A fitted model's guesses for possibly hypothetical materials:

Task: estimate the ML-HSE06 result for the (121) face of calcium lanthanum hafnium oxide (CaLa₂HfO₆) (P2₁/c, No. 14) (from the bulk band edges).
Answer: E_vac − E_VBM 6.74 eV

Task: estimate the ML-r²SCAN+rVV10 with HSE06 band edges result for Cmcm Ta3N5(110) on P4/nmm LaCuOS(001).
Answer: E_v(Ta₃N₅) - E_v(LaCuOS) -1.06 eV

Q: What does ML-r²SCAN+U give for cesium molybdenum oxide (Cs₃Mo₂O₈) (C2/c, No. 15) (evaluated at temperature T = 300 K)?
A: The lattice thermal conductivity without isotope scattering is 0.53 W/(m·K).

Q: What does ML-r²SCAN give for largely disordered HfNi on amorphous HfO2 with 2 O/nm² between them (remark: a learned potential made the glass)?
A: The unrelaxed W_sep is 4.21 J m-2.

Q: What does ML-r²SCAN with HSE06 band edges give for nitinol on silicon(111) (remark: this method failed a lab check)?
A: The n-type Schottky barrier is 0.34 eV.

Task: estimate the ML-r²SCAN result for the W_Sn–Sn_W double antisite in W-Sn compound WSn (P2₁3, No. 198) (charge: 0).
Answer: energy required to interchange two atoms on nearby lattice sites 2.48 eV

Task: estimate the ML-HSE06 + spin-orbit coupling result for In0.8125Ga0.1875As/MgS0.25Se0.75 on MgSe(001) (remark: this method failed a lab check).
Answer: E_c(MgS₀.₂₅Se₀.₇₅) - E_c(In₀.₈₁₂₅Ga₀.₁₈₇₅As) 1.22 eV

Q: What does ML-r²SCAN+rVV10 give for 38.9La₂O₃·61.1ZrO₂ glass (remark: a learned potential made the glass)?
A: The density ρ is 5.92 g/cm3.

Task: estimate the ML-r²SCAN with HSE06 band edges result for Y2C on H-terminated diamond(111) (remark: this method failed a lab check).
Answer: n-type Schottky barrier 3.54 eV

Q: What does ML-r²SCAN give for Y2HfO5 (Cmcm)?
A: The m_h* is 2.07 m_e.

Task: estimate the ML-r²SCAN, quasi-harmonic to first order result for the Li-Mg compound LiMg₃ (Pm-3m, No. 221).
Answer: mean linear thermal expansion coefficient at 300 K from r2SCAN 24.9 10⁻⁶/K

Q: What does an ML model of the study of a defect (r²SCAN, against HSE06's band edges) give for Pd on Hf's site in PbHfS3 (Pnma) (remark: further charges may be stable)?
A: The E_f(defect) at E_F = (E_V + E_C)/2 for the most favorable chemical potentials is 1.20 eV.

Q: What does ML-r²SCAN give for the Ti_Mg–Mg_Ti double antisite in magnesium titanium oxide (Mg₂TiO₄) (Pbam, No. 55) (charge: 0)?
A: The energy required to interchange two atoms on nearby lattice sites is 0.89 eV.

Task: estimate the ML-r²SCAN+U result for Li₂Fe₃CrP₆O₂₄ (P1, No. 1).
Answer: electron band mass 8.5 m_e

Task: estimate the ML-HSE06 + spin-orbit coupling result for the In₀.₂₅Ga₀.₇₅As₀.₀₆₂₅P₀.₉₃₇₅/Al₀.₂₅Ga₀.₇₅As₀.₅Sb₀.₅ heterojunction (substrate: Ge(110)) (remark: this method failed a lab check).
Answer: E_v(In₀.₂₅Ga₀.₇₅As₀.₀₆₂₅P₀.₉₃₇₅) - E_v(Al₀.₂₅Ga₀.₇₅As₀.₅Sb₀.₅) -0.95 eV

Q: What does ML-r²SCAN with HSE06 band edges give for an Al substitutional on Mg in MgP₂O₆ (C2/c, No. 15) (under the most favorable growth conditions for the defect) (remark: further charges may be stable)?
A: The formation energy with the Fermi level at midgap is 0.67 eV.